Q: What does ML-hybrid DFT (HSE06) give for orthorhombic C₂H₆O₆Ca [P2₁2₁2₁, no. 19]?
A: The predicted electronic band gap is 7.0 eV.

Q: What does ML-DFT (r2SCAN) give for the (010) orthorhombic ordered BeTe₀.₂₅S₀.₇₅ surface [Pmn2₁, no. 31]?
A: The IP is 6.2 eV.

Task: estimate the ML-r²SCAN+rVV10 result for the (010) orthorhombic Al₂GeAs₂ surface [Imm2, no. 44].
Answer: surface energy σ 1.0 J/m^2

Task: estimate the ML-r²SCAN with HSE06 band edges result for a N dopant on an O site (N_O) in cubic BaSnO₃ [Pm-3m, no. 221] (remark: further charges may be stable).
Answer: (+/0) CTL above the VBM 1.3 eV

Q: What does ML-r²SCAN+rVV10 with HSE06 band edges give for RbCaF₃(100) on a GeSb₂Te₄(0001) substrate?
A: The ΔE_v (RbCaF₃ relative to GeSb₂Te₄) is -3.8 eV.

Task: estimate the ML-BEEF-vdW, on RPBE's structures result for the (10-11) rhombohedral RuPd surface [R-3m, no. 166].
Answer: H adsorption energy (BEEF-vdW) -0.4 eV

Q: What does ML-r²SCAN+rVV10 give for orthorhombic NH₄H₂AsO₄ [P2₁2₁2₁, no. 19]?
A: The m_e* is 0.6 m_e.

Q: What does ML-DFT (r2SCAN) give for the (101) orthorhombic SrGe₂B₂O₈ surface [Pnma, no. 62] (from the bulk band edges)?
A: The IP is 7.1 eV.

Task: estimate the ML-r²SCAN+rVV10 result for amorphous Mg43As7Te50 (remark: a learned potential made the glass).
Answer: formation energy -0.7 eV atom⁻¹

Q: What does ML-r²SCAN+U give for triclinic BaSrNiB₆O₁₂ [P1, no. 1] (remark: without LO-TO splitting)?
A: The highest Γ-point phonon frequency is 1474 cm-1.

Q: What does ML-r²SCAN+rVV10 give for (HfO₂)₀.₅₁₂(Lu₂O₃)₀.₁₉(SiO₂)₀.₂₉₈ glass (remark: a learned potential made the glass)?
A: The modulus of elasticity in tension is 115 GPa.

Task: estimate the ML-DFT (r2SCAN) result for the (101) orthorhombic EuY₃Ni surface [Ibam, no. 72].
Answer: surface energy σ 0.9 J/m^2